# Properties predicted by machine learning for materials that may not exist (not simulated directly)

With ML-r²SCAN+rVV10 with HSE06 band edges, we obtain for Na(110) on ZrO2(110) (polar orthorhombic hafnia structure) an E_c − E_F at the interface of 1.05 eV. Calculations on W(110) on Ga2O3(0001) (corundum structure) with ML-r²SCAN+rVV10 with HSE06 band edges yield an E_c − E_F at the interface of 1.16 eV. Calculations on Ir(001) on MoO3(100) (molybdite structure) with ML-r²SCAN+rVV10 with HSE06 band edges yield an E_c − E_F at the interface of 0.38 eV. Calculations on the Co(0001)–spinel-type MgGa2O4(001) interface with ML-r²SCAN+rVV10 with HSE06 band edges yield an E_c − E_F at the interface of 1.63 eV. With ML-r²SCAN+rVV10 with HSE06 band edges, we obtain for the Al(111)–monazite-type LaPO4(001) interface an E_c − E_F at the interface of 2.48 eV. With ML-r²SCAN+rVV10 with HSE06 band edges, we obtain for the Al3Sc(111)–zircon-type HfSiO4(100) interface an E_c − E_F at the interface of 2.20 eV. With ML-r²SCAN+rVV10 with HSE06 band edges, we obtain for the Pt3Sn(111)–Al2O3(11−20) (corundum type) interface an E_c − E_F at the interface of 3.69 eV. Calculations on Sn(100) on BP(110) (zinc blende structure) with ML-r²SCAN+rVV10 with HSE06 band edges yield an E_c − E_F at the interface of 1.33 eV. With ML-r²SCAN+rVV10 with HSE06 band edges, we obtain for the In(101)–trigonal boria-type B2O3(01−11) interface an E_c − E_F at the interface of 2.67 eV. With ML-r²SCAN+rVV10 with HSE06 band edges, we obtain for Ta(110) on KBr(001) (rock salt structure) an E_c − E_F at the interface of 1.53 eV. Calculations on Os(0001) on NaCl(110) (rock salt structure) with ML-r²SCAN+rVV10 with HSE06 band edges yield an E_c − E_F at the interface of 2.84 eV. Calculations on the Fe(110)–rock salt-type MgO(110) interface with ML-r²SCAN+rVV10 with HSE06 band edges yield an E_c − E_F at the interface of 2.78 eV. Calculations on the Zr(0001)–Li-terminated γ-LiAlO2-type LiAlO2(101) interface with ML-r²SCAN+rVV10 with HSE06 band edges yield an E_c − E_F at the interface of 1.46 eV. With ML-r²SCAN+rVV10 with HSE06 band edges, we obtain for the Tl(0001)–Al-terminated γ-LiAlO2-type LiAlO2(101) interface an E_c − E_F at the interface of 2.82 eV. With ML-r²SCAN+rVV10 with HSE06 band edges, we obtain for the Re(0001)–rock salt-type NaF(001) interface an E_c − E_F at the interface of 4.17 eV.